Estimates for ideal, clean interfaces

Task: estimate the ML-predicted r2SCAN+rVV10 result for the AlSb (100) [F-43m]/Ba2ZnN2 (110) [I4/mmm] interface.
Answer: W_sep 1.4 J/m^2

Task: estimate the ML-predicted r2SCAN+rVV10 result for the WB (001) [I4_1/amd]/RuAl (110) [Pm-3m] interface.
Answer: W_sep 5 J/m^2